Estimates, from a fitted model

Each compound, then its ML-estimated ion-clamped dielectric constant
Ge0.9Cu0.1Cr2S4: 10.8
Mo4Nd3Cs2Cl3O16: 3.44
CaNaBO3 [No. 15]: 2.70
Cl6I5K3: 3.65
KB(CO)4: 2.80
Be2EuSb2: 11.7
CuMnLa2O6: 6.7
Mg0.99Fe0.01O: 2.95